Within ML-r2SCAN with HSE06 band edges, a zirconium antisite on the yttrium site (ZrY) in triclinic Y₄Zr₃O₁₂ in P-1, No. 2 (under the most favorable growth conditions for the defect) (remark: further charges may be stable) is found to have a ΔH_f (E_F = E_VBM + E_g/2) of -1.5 eV.

Within ML-r2SCAN, quasi-harmonic to first order, cubic Hf₆RhN₄ in Pm-3n, No. 223 is found to have an α_V/3 at room temperature (r2SCAN) of 6 10⁻⁶/K.

Within ML-r2SCAN+rVV10, triclinic Mg₃Si₄O₁₀(O₂) in P-1, No. 2 is found to have an effective mass of holes of 13 m_0.

Interstitial arsenic (Asᵢ) in beta-bismuth(III) arsenate was studied in ML-HSE06 (remark: further charges may be stable), where its (0/-) charge transition level above the VBM equals 3.1 eV.

Within ML-r2SCAN, the rhombohedral Ca₃Ta₂O₈ (11-23) surface in R-3m, No. 166 is found to have a meta-GGA (r2SCAN) adsorption energy for *O of 2.1 eV.

cubic Zn₆Sn₃Ge₃Pd₂Pt₂ in F-43m, No. 216 was studied in ML-HSE06, where its predicted electronic band gap equals 0.0 eV.

Within ML-HSE06, orthorhombic Cd₂BeSe₃ in Cmc2₁, No. 36 is found to have a predicted electronic band gap of 2.3 eV.

Within ML-r2SCAN with HSE06 band edges, CrSi on 4H-SiC(000-1) (remark: this method failed a lab check) is found to have an E_c − E_F at the interface of 1.4 eV.

Within ML-r2SCAN+rVV10, orthorhombic Sr₇Mn₃Al₄Ga₇ in Cmcm, No. 63 is found to have a compression modulus of 45 GPa.

HfB₂ on top of AlN(0001) was studied in ML-r2SCAN, where its energy per unit interface area equals 2.3 J/m^2.

Within ML-r2SCAN+rVV10, trigonal TiTe₂(0001) on a fcc Co(100) substrate (remark: this method failed a lab check) is found to have a work of interfacial separation of 1.4 J/m^2.

Within ML-r2SCAN, a-H₃₈Si₆₂ (density 1.797 g/cm³) (remark: a learned potential made the glass) is found to have a dielectric constant κ (static) of 9.

the triclinic Mn₈O₂₁ (010) surface in P-1, No. 2 was studied in ML-RPBE, where its oxygen adsorption energy calculated with the RPBE functional equals 2.9 eV.

Within ML-r2SCAN, orthorhombic BaYZn₂ in Cmmm, No. 65 is found to have an intraband plasma frequency of 3.6 eV.

the cubic CdSe(100)/orthorhombic Ta₃N₅(110) heterointerface was studied in ML-r2SCAN+rVV10 with HSE06 band edges, where its VBO (CdSe − Ta₃N₅) equals 0.6 eV.

Within ML-r2SCAN, orthorhombic La₄Cu₄MoIrPd₂ in Imm2, No. 44 is found to have an intraband plasma frequency of 2.6 eV.

rhombohedral TlCd(NO₂)₃ in R3, No. 146 was studied in ML-r2SCAN, where its compression modulus equals 35 GPa.

a-SiO₂–TiO₂–MgO (87 mol% SiO₂, 8 mol% TiO₂, 5 mol% MgO) was studied in ML-r2SCAN (remark: a learned potential made the glass), where its predicted band gap (tail states included) equals 3.4 eV.

hexagonal Zr₂Ni₃Al in P6₃/mmc, No. 194 was studied in ML-r2SCAN, where its predicted electronic band gap equals 0.0 eV.

Within ML-r2SCAN, tetragonal Cr₃Si₄ in I4/mmm, No. 139 is found to have a ΔE_f of -0.2 eV atom⁻¹.

Within ML-r2SCAN+rVV10, orthorhombic CaCl₂(010) on a cubic Ge(111) substrate (remark: this method failed a lab check) is found to have a work of interfacial separation of 0.6 J/m^2.

Within ML-r2SCAN+rVV10, amorphous Y92Sr8 oxynitride with 39% N (remark: a learned potential made the glass) is found to have a density ρ of 4.9 g/cc.

trigonal Ca₃Mg₂Al₂P₄ in P-3m1, No. 164 was studied in ML-r2SCAN, where its predicted electronic band gap equals 0.3 eV.

a-Al₃₄Ge₂₄Te₁₇Se₂₅ (at.%) was studied in an ML model of a learned potential, where its density ρ equals 4.3 g/cc.

amorphous Si56La39Ti5 oxide was studied in ML-r2SCAN (remark: a learned potential made the glass), where its formation energy equals -3.3 eV atom⁻¹.

L12 HfIr₃(100) on a rhombohedral KLaO₂(0001) substrate was studied in ML-r2SCAN+rVV10 (remark: this method failed a lab check), where its work of interfacial separation equals 0.5 J/m^2.

Within ML-r2SCAN, tetragonal CoRhSi₂ in P4₂/mnm, No. 136 is found to have an elastic shear modulus of 96 GPa.

tetragonal BaBiBS₄ in P4/n, No. 85 was studied in ML-HSE06, where its predicted electronic band gap equals 2.3 eV.

Within ML-r2SCAN with HSE06's shift, a-Si₃₈Te₂₉S₃₃ (at.%) (remark: a learned potential made the glass; this method failed a lab check) is found to have a predicted Tauc band gap of 1.8 eV.

monoclinic Y₄TiIn₄Ge₃O₂₀ in C2/c, No. 15 was studied in ML-DD-RSH-CAM with spin-orbit coupling, where its predicted electronic band gap equals 5.6 eV.

the BaZrO₃/KTaO₃ interface on a (001) LaScO₃ substrate was studied in an ML model of a dielectric-dependent hybrid + spin-orbit coupling (remark: this method failed a lab check), where its VBO (BaZrO₃ − KTaO₃) equals -0.3 eV.

the Si₀.₇₅Ge₀.₂₅/Al₀.₃₁₂₅Ga₀.₆₈₇₅P interface on a (001) GaAs substrate was studied in ML-HSE06 + spin-orbit coupling (remark: this method failed a lab check), where its VBO (Si₀.₇₅Ge₀.₂₅ − Al₀.₃₁₂₅Ga₀.₆₈₇₅P) equals 0.5 eV.